# Values estimated by a neural network for known or invented materials (not first-principles results)

VPd<sub>9</sub>Bi<sub>2</sub> (space group P4/mmm) by ML-DFT-r2SCAN -> elastic stiffness constant C<sub>44</sub> 52.4 GPa